Estimates, from a fitted model

# ML-estimated average volume per atom [Å³ per atom]; ML-estimated thermal conductivity [W/(cm K)]; ML-estimated Young's modulus [GPa]; ML-estimated formation enthalpy [eV/atom]
InCoO3 = 10.30 0.09 219 -1.56
Cu3Cd2BiCl6 = 23.4 0.0052 31.7 -0.87
Gd2AgPd4 = 18.55 0.23 110 -0.74
SrGeSO6 = 12.36 0.041 124 -2.21
tetragonal CaAlSbP2O7 (I4_1/a) = 14.54 0.022 74 -2.64
Gd2CaNiO5 = 12.77 0.025 176 -3.07
Mo5I2O12 = 16.65 0.043 62 -1.78
orthorhombic Ga4MoPt3 (Pnma) = 15.13 0.13 139 -0.52
YMgNi = 20.9 0.16 66 -0.29
Cu2Ba(PS3)2 = 21.6 0.009 50 -0.81
DyCo6Sn6 = 16.95 0.12 184 -0.24
C8BrF6N2O3Os = 15.64 0.015 12.7 -0.82
Tb4Ge2S3O7 = 15.24 0.022 138 -2.85
GaSe2 = 25.5 0.021 42.7 -0.61
PICl6 = 29.5 0.009 11.7 -0.60
Si3N8O6 = 15.15 0.065 30.9 -0.95
PH8SeN3O3 = 9.82 0.011 22.1 -0.73
GaCo4SiNO8 = 11.13 0.023 131 -1.65
Sr3Nb6Ge4S26 = 23.2 0.012 53 -1.03
RbTiCl3 = 26.2 0.010 28.0 -2.05
Rb3ZnBr5 = 35.7 0.0065 16.7 -1.81
monoclinic CaSi4H4O2N6 (P2_1/c) = 10.63 0.037 113 -1.38
CsH5Te2N2O6 = 13.55 0.008 27.7 -0.91
AlIn7Sb8 = 33.4 0.047 57 -0.17
C4H2KN5O = 12.78 0.020 14.9 -0.10
Ce2CIO3 = 19.37 0.022 75 -2.77
LaBiSe2Br2 = 29.8 0.0048 39.6 -1.38
SrSc2Se4 = 24.4 0.019 80 -2.04
CuH3C3Pd2 = 10.95 0.15 52 0.17
Ca0.92Ba0.08O = 14.54 0.076 172 -3.25
Eu5Mn2Sb5F = 29.1 0.013 62 -1.28
CoIrB = 10.21 0.13 274 -0.22